Calculated results with some random noise added

## 4H-SiC in P63mc, vanadium (V, which isn't a vacancy) on Si's site next to a vacancy of C
approximate HSE06 results
transition level above valence band (0/-1): 2.19 eV

## α-Al2O3 in R-3c, complex of the Al vacancy and a H atom at an interstitial site
approximate HSE06 results
remark: the host may rearrange around v_Al–H_i(-4); v_Al–H_i(-4) may not be converged; v_Al can rearrange into a lower defect
charge-conserving binding energy for v_Al(-3) + H_i(-1) → v_Al–H_i(-4): -0.82 eV

## monoclinic HfO2, C occupying one O site paired with one Sr atom in place of a host Hf atom at nearest-neighbour distance
approximate HSE06 results
remark: C_O–Sr_Hf(+4) may not be converged; the host may rearrange around C_O(+6); C_O(+6) may not be converged
binding energy (positive if they attract) (C_O(+6) + Sr_Hf(-2) → C_O–Sr_Hf(+4)): 3.35 eV

## monoclinic ZrO2, Al on Zr's site next to a vacancy of O
approximate HSE06 results
energy gain upon Al_Zr(-1) + v_O(+2) → Al_Zr–v_O(+1): 1.09 eV

## rutile SnO2 in P42/mnm, Sb on the Sn sublattice and Zn occupying one Sn site side by side
approximate HSE06 results
binding energy of the complex formed via Sb_Sn(+1) + Zn_Sn(-1) → Sb_Sn–Zn_Sn(0): 0.91 eV

## InGaZnO4 in P2/m, extra O atom between lattice sites paired with one Sn atom in place of a host Ga atom at nearest-neighbour distance, an ordered alloy
approximate HSE06 results
neutral binding energy: 0.94 eV

## bixbyite In2O3 in Ia-3, first-neighbour pair formed by Zr on the In sublattice and Hf occupying one In site
approximate HSE06 results
binding energy with pair and constituents neutral: -0.76 eV

## β-Si3N4, complex of hafnium on the silicon site and a nitrogen vacancy
approximate HSE06 results
location of ε(0/-1) above the valence band edge: 3.24 eV

## wurtzite BeO, V_Be defect in the first coordination shell of one H atom in an interstitial position
approximate HSE06 results
(0/-1) level measured from the valence band maximum: 1.23 eV

## β-Ga2O3, substitutional Zn on the Ga site immediately neighbouring substitutional Cl on the O site
approximate HSE06 results
energy of the +2/+1 transition above the valence band top: 1.09 eV

## HfZrO4 in Pc, Ta interstitial in charge state +5, ordered ferroelectric
approximate HSE06 results
remark: The r2SCAN search in the smaller supercell gave a path whose top lies 0.3 eV above this path's highest saddle in that same cell; r2SCAN's barrier changed by -0.65 eV from the smaller supercell to the larger, so it may not be converged in the cell's size
long-range migration barrier (along [1 0 -1]): 3.04 eV

## bixbyite Y2O3, one Ge atom in place of a host Y atom paired with substitutional Zr on the Y site at nearest-neighbour distance
approximate HSE06 results
defect-pair binding energy for Ge_Y(-1) + Zr_Y(0) → Ge_Y–Zr_Y(-1): 0.92 eV